| Compound | Symmetry | Functional | Reflectance (550 nm) [%] |
|---|---|---|---|
| Hf6NiBi2 | P-62m | ML-DFT (r2SCAN) | 50.2 |
| Ga2Pd7La3 | No. 166 | ML-DFT (r2SCAN) | 53.7 |
| MgRh2Y | No. 225 | ML-DFT (r2SCAN) | 52.9 |
| BeMn3Si | No. 221 | ML-DFT (r2SCAN) | 49.7 |
| CdHfSc | No. 107 | ML-DFT (r2SCAN) | 51.3 |
| BaIn3Ga2SiSnPt2 | No. 193 | ML-DFT (r2SCAN) | 64.2 |
| Sc4NbSnB2 | I4/mcm | ML-DFT (r2SCAN) | 47.4 |
| CaYRu2Al4 | Amm2 | ML-DFT (r2SCAN) | 50.7 |